ML-HSE06 hybrid DFT predicts that tetragonal Ca3InSbO7 (I4mm) has a predicted band gap of 2.74 eV.
ML-HSE06 hybrid DFT predicts that monoclinic C6H24In2CrAs2 (C2/c) has a predicted band gap of 3.09 eV.
ML-HSE06 hybrid DFT gives B4Ti3O12 (I-43d) a predicted band gap of 5.43 eV.
ML-HSE06 hybrid DFT gives monoclinic Ba2Ga2Sb2O11 (C2/m) a predicted band gap of 3.58 eV.
ML-HSE06 hybrid DFT gives Cs2LiGaP2 (Imm2) a predicted band gap of 1.79 eV.
ML-HSE06 hybrid DFT gives monoclinic Na2CaCeBr8 (P2/m) a predicted band gap of 2.08 eV.
ML-HSE06 hybrid DFT gives C14H16N2S4 (C2/c) a predicted band gap of 3.49 eV.
ML-HSE06 hybrid DFT gives monoclinic K3TiSe3 (C2/m) a predicted band gap of 1.83 eV.
ML-HSEsol predicts that rhombohedral Sm15BO24 (R3) (remark: 4f levels left out) has a predicted band gap of 5.20 eV.
ML-HSE06 hybrid DFT gives tetragonal CaZrAs (P4/nmm) a predicted band gap of 0.00 eV.
ML-HSE06 hybrid DFT gives monoclinic Ca2CeMoO6 (P21/c) a predicted band gap of 1.23 eV.
ML-HSE06 with spin-orbit coupling predicts that Ag2Ga2SeO3 (C2) has a predicted band gap of 1.48 eV.
ML-HSE06 hybrid DFT predicts that monoclinic SmPtP (P21/m) (remark: 4f levels left out) has a predicted band gap of 0.00 eV.
ML-HSE06 hybrid DFT gives monoclinic Bi4CoO7 (C2/m) a predicted band gap of 2.28 eV.
ML-HSE06 hybrid DFT gives C12H10N6 (P-1) a predicted band gap of 3.99 eV.
ML-HSE06 hybrid DFT gives monoclinic Th2Sn2N (P21/m) a predicted band gap of 0.00 eV.